Machine-learning estimates for possibly hypothetical materials (not simulated directly):

trigonal MgCr$_2$S$_3$ (P-3m1, no. 164) by ML-DFT (r2SCAN) → wavelength (dip in reflectance) 551 nm
tetragonal La$_2$AsS (I4$_1$/amd, no. 141) by ML-DFT (r2SCAN) → wavelength (dip in reflectance) 675 nm
HfAl3 (Pm-3m) by ML-DFT (r2SCAN) → wavelength (dip in reflectance) 543 nm
tetragonal Hf$_4$HFe (P4/mmm, no. 123) by ML-DFT (r2SCAN) → wavelength (dip in reflectance) 503 nm